Estimated by a model fitted to DFT

ML-r²SCAN+rVV10 run on P-6m2 WC(11-20) on I41/amd YSi2(103) finished: interfacial work of separation = 3.21 J/m²
ML-r²SCAN+rVV10 run on Pbcn W2C(101) on P63/mmc Os(0001) finished: interfacial work of separation = 5.05 J/m²
ML-r²SCAN+rVV10 run on R-3m SrZrN2(10-14) on Pnma SrGd2O4(001) finished: interfacial work of separation = 1.15 J/m²
ML-r²SCAN+rVV10 run on Pm-3n V3Si(111) on Fm-3m Au(111) finished: interfacial work of separation = 3.5 J/m²
ML-r²SCAN+rVV10 run on tetragonal AgInS2(110) on a trigonal CaMg2Sb2(0001) substrate finished: interfacial work of separation = 0.93 J/m²
ML-r²SCAN+rVV10 run on tetragonal Pd4S(100) on an orthorhombic AuSn4(001) substrate finished: interfacial work of separation = 2.63 J/m²
ML-r²SCAN+rVV10 run on cubic Yb(111) on a rhombohedral NiTiO3(0001) substrate (remark: this method failed a lab check: work of separation) finished: interfacial work of separation = 2.61 J/m²
ML-r²SCAN+rVV10 run on Cd(0001) on MgCO3(10−14) (calcite structure) (remark: this method failed a lab check: a work of adhesion's change between two substrates) finished: interfacial work of separation = 0.36 J/m²
ML-r²SCAN+rVV10 run on Fm-3m DyH2(111) on Cmcm ZrGe2(001) finished: interfacial work of separation = 1.7 J/m²
ML-r²SCAN+rVV10 run on hexagonal LiPd(0001) on an orthorhombic Zr2Se(010) substrate finished: interfacial work of separation = 2.96 J/m²
ML-r²SCAN+rVV10 run on cubic SrPd2(111) on a pyrite-type PdSb2(100) substrate finished: interfacial work of separation = 1.93 J/m²
ML-r²SCAN+rVV10 run on Fm-3m Cu(111) on Fm-3m Rh(110) finished: interfacial work of separation = 3.82 J/m²
ML-r²SCAN+rVV10 run on cubic TiN(100) on a cubic ErSb(100) substrate finished: interfacial work of separation = 1.22 J/m²
ML-r²SCAN+rVV10 run on tetragonal WSi2(110) on a tetragonal BaTiO3(110) substrate (remark: this method failed a lab check: work of separation) finished: interfacial work of separation = 1.9 J/m²
ML-r²SCAN+rVV10 run on film of Ba(110) on HfSiO4(101) (remark: this method failed a lab check: a work of adhesion's change between two substrates) finished: interfacial work of separation = 1.39 J/m²
ML-r²SCAN+rVV10 run on film of Re(0001) on Al-terminated AlB2(0001) (remark: this method has passed no lab check, and failed one on pairs that react) finished: interfacial work of separation = 4.14 J/m²
ML-r²SCAN+rVV10 run on cubic ZrC(100) on a CsCl-type TbMg(110) substrate finished: interfacial work of separation = 2.08 J/m²
ML-r²SCAN+rVV10 run on hexagonal TiSe(10-10) on a trigonal La2O3(0001) substrate (remark: this method failed a lab check: work of separation) finished: interfacial work of separation = 1.08 J/m²
ML-r²SCAN+rVV10 run on film of Sb(0001) on IrO2(101) (remark: this method has passed no lab check, and failed one on pairs that react) finished: interfacial work of separation = 1.05 J/m²
ML-r²SCAN+rVV10 run on hexagonal Zr5Si3(0001) on a cubic ScPt(111) substrate finished: interfacial work of separation = 3.86 J/m²
ML-r²SCAN+rVV10 run on antiperovskite Ti3AlC(100) on a tetragonal WSi2(001) substrate finished: interfacial work of separation = 3.65 J/m²
ML-r²SCAN+rVV10 run on Fm-3m TiC(100) on Fm-3m PbS(111) (remark: this method failed a lab check: work of separation) finished: interfacial work of separation = 0.56 J/m²
ML-r²SCAN+rVV10 run on hexagonal NbN(10-10) on an orthorhombic Mg2SiO4(101) substrate (remark: this method failed a lab check: work of separation) finished: interfacial work of separation = 1.35 J/m²
ML-r²SCAN+rVV10 run on fcc Cu(110) on a body-centered cubic V(110) substrate finished: interfacial work of separation = 3.98 J/m²
ML-r²SCAN+rVV10 run on cubic BaS(100) on a trigonal La2O2Se(01-11) substrate finished: interfacial work of separation = 0.5 J/m²
ML-r²SCAN+rVV10 run on P42/mnm V8N(100) on F-43m ScPdSb(100) (remark: this method failed a lab check: work of separation) finished: interfacial work of separation = 2.84 J/m²
ML-r²SCAN+rVV10 run on 1T-PtTe2(0001) on a rhombohedral La4Ti3O12(01-12) substrate (remark: this method failed a lab check: work of separation) finished: interfacial work of separation = 0.43 J/m²
ML-r²SCAN+rVV10 run on AlB2-type YbSi2(10-11) on a tetragonal ZnSiAs2(110) substrate (remark: this method failed a lab check: work of separation) finished: interfacial work of separation = 1.31 J/m²
ML-r²SCAN+rVV10 run on P-62m Pd2Si(10-10) on Pm-3m HoTl(110) finished: interfacial work of separation = 2.72 J/m²
ML-r²SCAN+rVV10 run on orthorhombic Mo2C(010) on a hexagonal Ta4AlC3(0001) substrate finished: interfacial work of separation = 5.02 J/m²
ML-r²SCAN+rVV10 run on CrSi2-type TaGe2(10-10) on a tetragonal Nb5Se4(110) substrate finished: interfacial work of separation = 1.77 J/m²
ML-r²SCAN+rVV10 run on ε-Cu15Si4(100) on a tetragonal Ta2Se(001) substrate finished: interfacial work of separation = 0.79 J/m²